# ML estimates for possibly hypothetical materials

compound & symmetry & case & functional & result \\
\hline
barium orthogermanate (Ba$_{2}$GeO$_{4}$) & Pnma, No. 62 & (100) surface plane & ML-DFT-r2SCAN & ionization energy 4.46 eV \\
Cr$_{3}$Mn & Cmmm, No. 65 & - & ML-DFT-r2SCAN & estimated electronic band gap 0.00 eV \\